Neural-network predictions for known or invented materials:

ML-r2SCAN+rVV10 predicts that Rb2S [Pnma] (at 300 K) has a four-phonon scattering as a percentage of all scattering of heat-carrying phonons of 16.5.